# Learned estimates of DFT results for materials that may not exist (not calculations)

| Formula | Space group | Method | Remark | Result |
|---|---|---|---|---|
| Zr6Rb2O13 | C2/m | ML-r2SCANh | without LO-TO splitting | highest optical phonon frequency at Γ 836 cm-1 |
| TiAl2/InAlAs2 (001) interface | - | ML-r2SCAN meta-GGA | - | specific interface energy γi 0.86 J m-2 |